formula & method & remark & effective work function [eV] \\
\hline
ZrO$_2$ with a crystalline TiBeC$_2$ overlayer & ML-r²SCAN & a learned potential made the glass; this method failed a lab check & 3.9 \\